ML-r²SCAN predicts that Ra₂BaIrO₆ (radium barium iridium oxide) (space group I4/m, #87) (evaluated at temperature T = 300 K) has a κL (isotopically pure) of 0.97 W m-1 K-1.
ML-r2SCAN+D3 gives amorphous Ge47As10Se43 (remark: a learned potential made the glass) a formation energy per atom of -0.07 eV per atom.
ML-r²SCAN predicts that amorphous Fe56B30Co14 (remark: a learned potential made the glass; the modulus is about 15% above a fully relaxed glass's) has an E-modulus of 203 GPa.
ML-HSE06 + spin-orbit coupling predicts that AlSb/In0.1875Al0.8125As0.25Sb0.75 on AlSb(110) (remark: this method failed a lab check) has a valence band step from the second layer to the first layer of -0.01 eV.
ML-r2SCAN with HSE06 band edges gives Pd₃Pb on top of Cd₂SeTe(001) (remark: this method failed a lab check) an n-SBH of 0.11 eV.
ML-r²SCAN predicts that intermetallic Pd₂PtZn₅ (space group I4/mmm, #139) has a formation energy from the elements of -0.48 eV per atom.
ML-r²SCAN gives Fe₂Al₂MnNa₅H₂₀ (space group F222, #22) a hole effective mass of 14.3 m_e.
ML-r²SCAN gives intermetallic Sc₂CrCuIn₄ (space group Amm2, #38) an estimated band gap of 0.00 eV.
ML-r2SCAN+rVV10 predicts that glassy Nb-B-Ta-O (cation ratio Nb:B:Ta = 55:26:19) (remark: a learned potential made the glass) has an E-modulus of 65 GPa.
ML-HSE predicts that NaLi₅Zn₃S₆ (sodium lithium zinc sulfide) (space group P31m, #157) has an estimated band gap of 3.51 eV.
ML-r2SCAN with HSE06 band edges gives chlorine at the oxygen position (Cl_O) in Ir₃Mo₃FeY₂O₁₈ (space group R3m, #160) (remark: further charges may be stable) a donor level (+/0) above Ev of 1.12 eV.
ML-r²SCAN predicts that Zn₃Te₂O₉ (space group P1, #1) has an ε_inf of 4.03.
ML-GW (G0W0 from HSE06) predicts that Rb10MnGa3Rh6O20(OH)4 (space group P1) has an estimated band gap of 2.60 eV.
ML-r²SCAN predicts that BaSc22C17 (space group P-1) has an estimated band gap of 0.26 eV.
ML-r²SCAN predicts that Al₀.₆₂Ti₀.₂₇Si₀.₁₁O₁.₆₉ glass (remark: a learned potential made the glass) has a DC dielectric constant of 11.5.
ML-r2SCAN with HSE06 band edges gives YPt₂ on top of 4H-SiC(0001̄) (remark: this method failed a lab check) an n-SBH of 1.08 eV.
ML-r2SCAN+rVV10 predicts that In2HfI6 (space group R-3) has a hole effective mass of 0.91 m_e.
ML-r²SCAN gives Rb₂La(NO₃)₅·2H₂O (space group Fdd2, #43) an electron effective mass m* of 20.6 m_e.
ML-HSE06 + spin-orbit coupling gives the GaAsP (P content 87.5%)/Al₀.₅Ga₀.₅As₀.₇₅Sb₀.₂₅ heterojunction, (001) orientation, at the in-plane lattice constant of InP (remark: this method failed a lab check) a valence band step from the second layer to the first layer of -0.06 eV.
ML-HSE gives a phosphorus interstitial (Pᵢ) in MgSnP₂ (magnesium tin phosphide) (space group R3m, #160) (remark: further charges may be stable) an acceptor level (0/-) above Ev of 1.05 eV.
ML-r2SCAN+rVV10 predicts that C₁₄H₁₂CdO₇ (space group Ima2, #46) has a hole effective mass of 8.0 m_e.
ML-r²SCAN gives Li2NdMoO4(PO4) (space group Ibca) an electron effective mass m* of 4.8 m_e.
ML-r2SCAN+rVV10 with HSE06 band edges gives Fm-3m Pt(110) on Pmn21 Cu2MgSiS4(010) (remark: this method failed a lab check) an n-SBH of 2.03 eV.
ML-r2SCAN+rVV10 with HSE06 band edges gives P41212 SiO2(100) on P63mc ZnS(10-10) [4H polytype] a valence band step from the substrate to the film of -2.21 eV.